Ca5Ga6O14 in Cc, #9 by ML-r²SCAN → shear modulus μ 37.9 GPa
film of I4_1/a SrMoO4 (101) on I-42m Zr3GeO8 (001) by ML-r2SCAN+rVV10 (remark: this method failed a lab check) → interface separation energy 0.86 J/m^2
Mn2Al3 in P4_132, #213, neutral vacancy on the Mn sublattice (V_Mn), in the manganese-rich limit by ML-r²SCAN → formation energy E_f 1.06 eV
film of Fm-3m TiN (100) on R-3m KPrS2 (10-14), coincidence cell 2 by ML-r2SCAN+rVV10 (remark: this method failed a lab check) → interface separation energy 0.65 J/m^2
InAs/Mg0.875Zn0.125Se heterostructure, coherently strained to (001)-oriented In0.375Ga0.625As by ML-HSE06 with spin–orbit coupling (remark: this method failed a lab check) → valence-band edge of the first layer above that of the second layer 1.84 eV
amorphous As84Sc16 oxynitride with 39% N by ML-r²SCAN (remark: a learned potential made the glass) → formation energy per atom -1.45 eV per atom
AuSn contact on GaN (000-1) by ML-r2SCAN with HSE06 band edges (remark: this method failed a lab check) → n-type barrier height 1.27 eV
Nb6Si5 in Ibam, #72 by ML-r²SCAN → electrical resistivity at 300 K 113 μΩ·cm